A fitted model's guesses for materials that may not exist (not first-principles results):

## orthorhombic Ge2Mg6Si (Immm), point defect V_Ge
ML-r²SCAN with HSE06 band edges results
remark: further charges may be stable
(0/−) CTL above the VBM: 0.7 eV

## rhombohedral CCuF3O3S (R-3), point defect V_O
ML-DD-RSH-CAM results
remark: further charges may be stable
(0/−) CTL above the VBM: 4.8 eV

## rhombohedral NaO2Tm (R-3m), point defect O_i
ML-r²SCAN with HSE06 band edges results
remark: further charges may be stable; 4f levels left out
(0/−) CTL above the VBM: 3.4 eV

## monoclinic Ag2In2S3Se (C2), point defect As_Se
ML-DFT-HSE06 results
remark: further charges may be stable
(0/−) CTL above the VBM: 0.9 eV

## AgInO2 (R-3m), Sn on O's site
ML-r²SCAN with HSE06 band edges results
remark: further charges may be stable
(0/−) CTL above the VBM: 1.6 eV

## MgZnSeS (P3m1), Ni on Zn's site
ML-r²SCAN with HSE06 band edges results
remark: further charges may be stable
(0/−) CTL above the VBM: 2.4 eV

## Sr2MgHf2O7 (C2/m), Nb on Hf's site
ML-DFT-HSE06 results
remark: further charges may be stable
(0/−) CTL above the VBM: 4.7 eV

## monoclinic BaGeO3 (C2/c), point defect As_Ge
ML-r²SCAN with HSE06 band edges results
remark: further charges may be stable
(0/−) CTL above the VBM: 3.7 eV

## monoclinic Ga4O8Sn (C2/m), point defect N_O
ML-DFT-HSE06 results
remark: further charges may be stable
(0/−) CTL above the VBM: 2.3 eV

## ferroelectric orthorhombic HfO2, point defect Mg_Hf
ML-r²SCAN with HSE06 band edges results
remark: further charges may be stable
(0/−) CTL above the VBM: 1.0 eV

## orthorhombic ordered Cd0.5Zn0.5S (Pna21), point defect Cd_i
ML-r²SCAN with HSE06 band edges results
remark: further charges may be stable
(0/−) CTL above the VBM: 2.8 eV

## triclinic Bi6O20Pa4Sr (P-1), point defect Li_Sr
ML-DD-RSH-CAM results
remark: further charges may be stable
(0/−) CTL above the VBM: 1.0 eV

## rhombohedral Bi2Li3PuS6 (R3), point defect V_Bi
ML-DD-RSH-CAM results
remark: further charges may be stable
(0/−) CTL above the VBM: 0.8 eV

## K2USnTe4 (P2/m), Er on K's site
ML-DFT-HSE06 results
remark: further charges may be stable; 4f levels left out
(0/−) CTL above the VBM: 1.3 eV

## tetragonal Bi2BrO4Tb (P4/mmm), point defect Te_Br
ML-r²SCAN with HSE06 band edges results
remark: further charges may be stable; 4f levels left out
(0/−) CTL above the VBM: 1.3 eV

## Dy2MgSe4 (Fd-3m), Mg vacancy
ML-DFT-HSE06 results
remark: further charges may be stable; 4f levels left out
(0/−) CTL above the VBM: 0.5 eV